Estimated by a model fitted to DFT

formula, theory, remark, work of interfacial separation [J m-2]
rock-salt ThP (100)/cubic PbSe (110), ML-estimated r2SCAN+rVV10, this method failed a lab check: work of separation, 1.08